# Machine-learning estimates for materials that may not exist (not simulated directly)

ML-r²SCAN with HSE06's shift run on amorphous Si0.78K0.17B0.05Ox (remark: a learned potential made the glass; this method failed a lab check) finished: estimated Tauc gap = 6.90 eV
ML-r²SCAN with HSE06's shift run on amorphous Sr0.57Si0.43O1.43 (remark: a learned potential made the glass; this method failed a lab check) finished: estimated Tauc gap = 5.62 eV
ML-r²SCAN with HSE06's shift run on amorphous silicon lanthanum aluminum oxynitride (Si0.58La0.25Al0.17O0.716N0.716) (remark: a learned potential made the glass; this method failed a lab check) finished: estimated Tauc gap = 4.48 eV
ML-r²SCAN with HSE06's shift run on amorphous Te0.49Se0.27Ge0.15P0.09 (remark: a learned potential made the glass; this method failed a lab check) finished: estimated Tauc gap = 0.83 eV